Surrogate-model predictions

Formula  Theory  Remark  W_sep [J/m^2]
Pd(110) [Fm-3m]/CaZrO₃(001) [Pnma] interface  surrogate r2SCAN+rVV10  this method failed a lab check: work of separation  1.56
Li₃P(10-10) [P6₃/mmc]/MgI₂(0001) [P-3m1] interface  surrogate r2SCAN+rVV10  -  0.18
I4/mmm Y2BiO2(001) on F-43m InSb(110)  surrogate r2SCAN+rVV10  this method failed a lab check: work of separation  1.85
I4/mmm Ba2ZrS4(001) on P4/nmm WO3(001)  surrogate r2SCAN+rVV10  -  0.36
RuAl(111) [Pm-3m]/NbN(100) [Fm-3m] interface  surrogate r2SCAN+rVV10  -  3.5
Cu₂SnTe₃(101) [Imm2]/Pr(0001) [P6₃/mmc] interface  surrogate r2SCAN+rVV10  -  1.92
Fm-3m Co(100) on Pna21 MgSiN2(100)  surrogate r2SCAN+rVV10  this method failed a lab check: work of separation  2.33
I4/mmm Pt2Si(101) on Fm-3m RbBr(100)  surrogate r2SCAN+rVV10  this method failed a lab check: work of separation  0.51
Pt3Sn(111) on MgO(001) (rock salt structure)  surrogate r2SCAN+rVV10  this method failed a lab check: a work of adhesion's change between two substrates  0.83
Sn(110) [I4₁/amd]/PtGe(011) [Pnma] interface  surrogate r2SCAN+rVV10  -  1.54
Sr(111) on Li2O(111) (antifluorite structure)  surrogate r2SCAN+rVV10  this method failed a lab check: a work of adhesion's change between two substrates  0.27
BeO(11-20) [P6₃mc]/BaMg₂Bi₂(0001) [P-3m1] interface  surrogate r2SCAN+rVV10  -  0.48
Ba₂ZnN₂(001) [I4/mmm]/TlAsS₂(001) [P2₁/c] interface  surrogate r2SCAN+rVV10  -  0.7
CdP₂(100) [Pna2₁]/SnS(100) [Pnma] interface  surrogate r2SCAN+rVV10  -  0.43
Cu(001) in contact with TiN(110)  surrogate r2SCAN+rVV10  this method has passed no lab check, and failed one on pairs that react  2.89
Cmcm ScGe(111) on P4/mmm BaNb4O6(100)  surrogate r2SCAN+rVV10  -  2.54